Approximate values from a learned model for possibly hypothetical materials (not first-principles results):

According to ML-r2SCAN+rVV10 with HSE06 band edges, rhombohedral InF3(10-14) covered by monoclinic BiS2(110) has a valence band offset ΔE_v (positive if lower in InF3) of 4.56 eV.
According to ML-r2SCAN with HSE06 band edges, interstitial strontium in SrMg3C4O12 (#155) (remark: further charges may be stable) has an ε(+1/0) − E_v of 5.07 eV.
According to ML-r2SCAN meta-GGA, LaSi11Ni4Ag6Au2 (P4/nmm) has a formation energy per atom of -0.19 eV/atom.
According to ML-DD-RSH-CAM, aluminum on the germanium site in GeS2 (#43) (remark: further charges may be stable) has an acceptor ionization energy (0/−1) of 1.24 eV.
At the ML model of the study of a defect (r2SCAN, against HSE06's band edges) level, vanadium on the scandium site in Sc3GaP4 (#215) (remark: further charges may be stable) shows a ΔH_f of the defect at E_F = E_VBM + E_g/2 in its most favorable growth limit of 0.90 eV.
At the ML-r2SCAN, quasi-harmonic to first order level, Re3Cu2Gd2O10 (#187) shows a mean linear thermal expansion coefficient at room temperature from r2SCAN of 5.2 10⁻⁶/K.
At the ML-r2SCAN meta-GGA level, RhTcSi (#62) shows a B_0 of 259 GPa.
At the ML-r2SCAN+rVV10 level, MgSiMo3S6 (#63) shows a B_0 of 85 GPa.
At the ML-r2SCAN meta-GGA level, Pd9AgAl2 (P4/mmm) shows a G of 43.9 GPa.
According to ML-r2SCAN+rVV10, (Al2O3)0.77(TeO2)0.23 glass (remark: a learned potential made the glass) has a density of 3.68 g/cm3.
According to ML-r2SCAN meta-GGA, Cu6CoInTi6 (#38) has a predicted band gap of 0.00 eV.
At the ML-r2SCAN with HSE06 band edges level, MgIr2 on 4H-SiC(0001) (remark: this method failed a lab check) shows a φ_Bn of 1.36 eV.
According to ML-r2SCAN+rVV10 with HSE06 band edges, hexagonal BeO(10-10) covered by cubic Xe(100) has a valence band offset ΔE_v (positive if lower in BeO) of 0.41 eV.
According to ML-r2SCAN meta-GGA, the (02-21) facet of Cu2SrS2 (#164) has an ionization energy of 3.60 eV.
According to ML-HSE06 hybrid DFT, (Al2O3)0.4(SiO2)0.571(Ta2O5)0.029 glass (remark: a learned potential made the glass) has a predicted bandgap energy with band tails included of 5.51 eV.
According to ML-r2SCAN meta-GGA, Sc6Hf2Ti (P-6m2) has a ρ(300 K) of 105 μΩ cm.
According to ML-RPBE, the (102) facet of AlZnFe (#129) has a ΔE_C (RPBE) of 2.24 eV.
According to ML-r2SCAN meta-GGA, SrN (P63) (temperature: 300) has a κ_L (avg., isotopically pure, 300 K, r2SCAN-BTE) of 3.5 W/(m·K).
At the ML-r2SCAN+rVV10 with HSE06 band edges level, a film of cubic AcH2(110) on orthorhombic GeS(001) (remark: this method failed a lab check) shows a φ_Bn of 0.67 eV.
At the ML-HSE06 hybrid DFT level, Mg4CN4 (#62) shows a predicted band gap of 3.16 eV.
According to ML-r2SCAN+D4, MoCr6Se14 (#176) has a formation energy per atom of -0.58 eV/atom.
At the ML-r2SCAN meta-GGA level, ZrV2Cu9 (R-3m) shows a predicted band gap of 0.00 eV.
According to ML-r2SCAN+rVV10, amorphous Si51Ca25Y24 oxynitride with 11% N (remark: a learned potential made the glass) has a modulus of elasticity of 91 GPa.
According to ML-HSE06 hybrid DFT, Ga5Sc3O12 (#148) has a predicted band gap of 5.74 eV.